ML-r2SCAN0 predicts that Hf₂O₇Sc₂ (Fd3̄m, no. 227) (remark: without LO-TO splitting) has a highest optical phonon frequency at Γ of 825 cm^-1. ML-r2SCAN meta-GGA gives Fe₂₁O₂₃ (P1, no. 1) (remark: without LO-TO splitting) a highest optical phonon frequency at Γ of 585 cm^-1. ML-r2SCAN+rVV10 gives Ag₂GeMgSe₄ (I4̄, no. 82) (remark: without LO-TO splitting) a highest optical phonon frequency at Γ of 300 cm^-1. ML-r2SCAN+rVV10 predicts that Bi₂CaCs₇Cu₇O₁₁ (P2₁/m, no. 11) (remark: without LO-TO splitting) has a highest optical phonon frequency at Γ of 756 cm^-1. ML-r2SCAN+U predicts that Fe₃NbS₁₄Si₂Sr₃ (P321, no. 150) (remark: without LO-TO splitting) has a highest optical phonon frequency at Γ of 576 cm^-1. ML-r2SCAN meta-GGA predicts that Gd2SiO5 (C2/c) (remark: without LO-TO splitting) has a highest optical phonon frequency at Γ of 979 cm^-1. ML-r2SCAN meta-GGA gives C₁₆H₂₂N₂O₄S (P1, no. 1) (remark: without LO-TO splitting) a highest optical phonon frequency at Γ of 3166 cm^-1. ML-r2SCAN+rVV10 gives Ag₂PbSe₃ (Cmc2₁, no. 36) (remark: without LO-TO splitting) a highest optical phonon frequency at Γ of 205 cm^-1. ML-r2SCAN meta-GGA gives BiO₆PrSr₂ (P2₁/c, no. 14) (remark: without LO-TO splitting) a highest optical phonon frequency at Γ of 633 cm^-1. ML-r2SCAN meta-GGA predicts that CaH₁₂Ru₂Sr₃ (P4̄m2, no. 115) (remark: without LO-TO splitting) has a highest optical phonon frequency at Γ of 1903 cm^-1. ML-r2SCAN meta-GGA gives Ba₂CuP₃Sn₂ (P6₃/mmc, no. 194) (remark: without LO-TO splitting) a highest optical phonon frequency at Γ of 307 cm^-1. ML-r2SCAN+rVV10 gives Ca₃HgTe₄ (Pmn2₁, no. 31) (remark: without LO-TO splitting) a highest optical phonon frequency at Γ of 201 cm^-1.